ML-r2SCAN+U predicts that Ca2MnGeO6 [No. 14] (T = 300 K) has a phononic thermal diffusivity of 2.54 mm²/s.
ML-r2SCAN+U predicts that NiGaO4 [Pnma] (at 300 K) has a phononic thermal diffusivity of 3.54 mm²/s.
ML-r2SCAN gives Si2SO6 [No. 162] (T = 300 K) a phononic thermal diffusivity of 11.9 mm²/s.
ML-r2SCAN predicts that ordered Si0.5Ge0.5Ag6SO8 [No. 8] (T = 300 K) has a phononic thermal diffusivity of 0.333 mm²/s.
ML-r2SCAN+rVV10 predicts that YAgMnTe3 [No. 63] (T = 300 K) has a phononic thermal diffusivity of 0.66 mm²/s.
ML-r2SCAN+U predicts that TiGeVF6 [No. 102] (T = 300 K) has a phononic thermal diffusivity of 0.81 mm²/s.
ML-r2SCAN gives Zn2NCl [No. 62] (T = 300 K) a phononic thermal diffusivity of 0.74 mm²/s.
ML-r2SCAN predicts that MgSnGeO6 [No. 163] (T = 300 K) has a phononic thermal diffusivity of 3.57 mm²/s.